| Compound | Symmetry | Case | Method | Result |
|---|---|---|---|---|
| MgZr₂Co₂ | P4mm | (1 1 0) facet | ML-r2SCAN meta-GGA | vacuum work function 3.9 eV |
| AlFeSn2O7 | R3m | - | ML-r²SCAN+rVV10 | me* 6 m0 |